Machine-learning estimates, not calculations

NaLuS2(10-14) covered by In(101); ML-estimated r2SCAN+rVV10 (remark: this method failed a lab check: work of separation); work of separation 0.49 J/m²
BaSiO3(001) covered by Li(110); ML-estimated r2SCAN+rVV10 (remark: this method failed a lab check: work of separation); work of separation 0.67 J/m²
P63mc MgTe(10-10) on R-3m Bi2Te3(0001); ML-estimated r2SCAN+rVV10; work of separation 0.33 J/m²
Bi4Se3(0001) covered by V(111); ML-estimated r2SCAN+rVV10; work of separation 2.9 J/m²
VRh3(100) covered by Ti5Al2C3(0001); ML-estimated r2SCAN+rVV10; work of separation 5.33 J/m²
I-42d AgInSe2(101) on F-43m ZnTe(110); ML-estimated r2SCAN+rVV10; work of separation 0.3 J/m²
Rb2Se(111) covered by ilmenite-type CaSnO3(0001); ML-estimated r2SCAN+rVV10; work of separation 1 J/m²
Fm-3m ScSe(100) on Fd-3m Ti2C(100); ML-estimated r2SCAN+rVV10; work of separation 1.53 J/m²
Pd(111) on WB(110); ML-estimated r2SCAN+rVV10 (remark: this method has passed no lab check, and failed one on pairs that react); work of separation 3.98 J/m²
LaCu2(10-10) covered by hexagonal La(0001); ML-estimated r2SCAN+rVV10; work of separation 2.86 J/m²
NaI(100) covered by RuAl(110); ML-estimated r2SCAN+rVV10 (remark: this method failed a lab check: work of separation); work of separation 0.57 J/m²
Pnma HfSi(001) on Cmc21 K2Se3(110); ML-estimated r2SCAN+rVV10 (remark: this method failed a lab check: work of separation); work of separation 1.2 J/m²
Im-3m Cr(110) on Pm-3m LaPd3(100); ML-estimated r2SCAN+rVV10; work of separation 3.9 J/m²
MoP(10-10) covered by Ti3AlN(110); ML-estimated r2SCAN+rVV10; work of separation 4.14 J/m²
MgO(100) covered by Rb2P3(111); ML-estimated r2SCAN+rVV10; work of separation 0.38 J/m²
SrSn2As2(0001) covered by Hf5Te4(100); ML-estimated r2SCAN+rVV10; work of separation 0.41 J/m²